# A fitted model's guesses for materials that may not exist (not first-principles results)

| Crystal | Theory | Remark | Interfacial work of separation [J/m2] |
|---|---|---|---|
| Os(0001) on WSi2(110) (molybdenum disilicide structure) | ML-r2SCAN+rVV10 | this method failed a lab check | 5.27 |
| Be(0001)/Sc2Si2O7(110) | ML-r2SCAN+rVV10 | this method failed a lab check | 0.73 |
| Pd(111) on TiSi(110) (FeB structure) | ML-r2SCAN+rVV10 | this method failed a lab check | 4.11 |
| Zr(0001)/B-terminated ScB2(11−21) | ML-r2SCAN+rVV10 | this method failed a lab check | 5.08 |